{"compound": "Ga₄Cu₂₄Se₃S", "space_group": "No. 38", "method": "ML-r²SCAN", "Drude plasma energy ħΩ_p [eV]": 3.77}